Output of a DFT surrogate for materials that may not exist (not first-principles results).

Within ML-r2SCAN, LaBi7S12 (lanthanum bismuth sulfide) (P21/m) is found to have a static dielectric constant of 63.8.
Within ML-r2SCAN, Na3LiZr2O6 (sodium lithium zirconium oxide) (C2/m) (remark: without LO-TO splitting) is found to have a highest zone-center phonon frequency of 631 cm-1.
Within ML-r2SCAN+rVV10, amorphous Si47Ag40Zr13 oxide (remark: a learned potential made the glass) is found to have a density of 4.51 g/cm³.
Within ML-r2SCAN on a learned potential's paths, silicon vacancy migration in BeSr2Si2O7 (P42/mnm) (ion charge: 2, path: the easiest) is found to have a migration barrier of 1.99 eV.
Cd10Sn6F (I-42m) was studied in ML-r2SCAN, where its bulk modulus equals 47.7 GPa.
Within ML-r2SCAN, V10Sb6P (P-31m) is found to have a plasma frequency of 1.52 eV.
R-3m LiPb(11-20) on Fm-3m NaCl(100), fit 2 was studied in ML-r2SCAN+rVV10 with HSE06 band edges (remark: this method failed a lab check), where its electron barrier equals 1.81 eV.
Within ML-r2SCAN, NaH2AsO4·H2O (P212121) is found to have a hole mass of 21.0 m_e.
Na2SrF4 (sodium strontium fluoride) (I41/amd) was studied in ML-r2SCAN, where its mean electron effective mass equals 0.57 m_e.
NaGa3Cl8 (sodium gallium chloride) (C2/m) was studied in ML-r2SCAN+rVV10, where its hole mass equals 5.0 m_e.
Within ML-r2SCAN+rVV10, the Sc-Bi compound Sc6Bi5 (C2/m) is found to have a bulk modulus of 62 GPa.
Within ML-r2SCANh, BaTeO4 (Pbcn) (remark: without LO-TO splitting) is found to have a highest zone-center phonon frequency of 788 cm-1.
Ti0.8Ge0.2H1.38N0.35/GaN was studied in ML-r2SCAN with hybrid band edges (remark: a learned potential made the glass; this method failed a lab check), where its electron barrier equals 0.71 eV.
Within ML-HSE06, the Cs3BAs2 (11-1) surface (C2/c) (from the bulk band edges) is found to have an ionization energy of 2.98 eV.
Within ML-r2SCAN, a dilute Au impurity in Mo is found to have a heat of solution from its element of 1.25 eV.
Within ML-r2SCAN, the (211) surface of FeMo (Pm-3m) is found to have a work function of 4.11 eV.